## Al0.75Ga0.25As/Al0.25Ga0.75As0.5625P0.4375 (substrate: GaAs0.6875Sb0.3125(110))
ML-HSE06+SOC results
remark: this method failed a lab check
ΔEc (Al0.25Ga0.75As0.5625P0.4375 relative to Al0.75Ga0.25As): -0.24 eV

## In0.1875Ga0.8125As/In0.8125Al0.1875As0.6875Sb0.3125 on In0.3125Al0.6875As(001)
ML-HSE06+SOC results
remark: this method failed a lab check
ΔEc (In0.8125Al0.1875As0.6875Sb0.3125 relative to In0.1875Ga0.8125As): 0.07 eV

## Al0.625Ga0.375N/Mg0.0625Zn0.9375O (substrate: ZnO(10−10))
ML-HSE06+SOC results
remark: this method failed a lab check
ΔEc (Mg0.0625Zn0.9375O relative to Al0.625Ga0.375N): -0.85 eV

## In0.25Ga0.75Sb/Al0.4375Ga0.5625As0.0625Sb0.9375 on InAs(001)
ML-HSE06+SOC results
remark: this method failed a lab check
ΔEc (Al0.4375Ga0.5625As0.0625Sb0.9375 relative to In0.25Ga0.75Sb): 0.43 eV

## AlAs0.375P0.625/Al0.375Ga0.625P (substrate: GaP(001))
ML-HSE06+SOC results
remark: this method failed a lab check
ΔEc (Al0.375Ga0.625P relative to AlAs0.375P0.625): 0.37 eV

## CdS0.8125Te0.1875/Al0.875Ga0.125As0.1875P0.8125 (substrate: InP(001))
ML-HSE06+SOC results
remark: this method failed a lab check
ΔEc (Al0.875Ga0.125As0.1875P0.8125 relative to CdS0.8125Te0.1875): 0.41 eV

## In0.8125Ga0.1875As0.75P0.25/GaAs0.75Sb0.25 (substrate: In0.375Al0.625As(001))
ML-HSE06+SOC results
remark: this method failed a lab check
ΔEc (GaAs0.75Sb0.25 relative to In0.8125Ga0.1875As0.75P0.25): 0.33 eV

## Si0.21875Ge0.78125/GaSb (substrate: InP(110))
ML-HSE06+SOC results
remark: this method failed a lab check
ΔEc (GaSb relative to Si0.21875Ge0.78125): 0.60 eV

## Ge/GaAs0.8125P0.1875 (substrate: GaAs(001))
ML-HSE06+SOC results
remark: this method failed a lab check
ΔEc (GaAs0.8125P0.1875 relative to Ge): 0.10 eV

## Ge/Si0.84375Ge0.15625 (substrate: Al(001))
ML-HSE06+SOC results
remark: this method failed a lab check
ΔEc (Si0.84375Ge0.15625 relative to Ge): -0.45 eV

## GaSb/In0.125Al0.875Sb on GaSb(001)
ML-HSE06+SOC results
remark: this method failed a lab check
ΔEc (In0.125Al0.875Sb relative to GaSb): 0.42 eV

## In0.75Al0.25As/In0.75Ga0.25As0.5P0.5 (substrate: GaSb(001))
ML-HSE06+SOC results
remark: this method failed a lab check
ΔEc (In0.75Ga0.25As0.5P0.5 relative to In0.75Al0.25As): -0.06 eV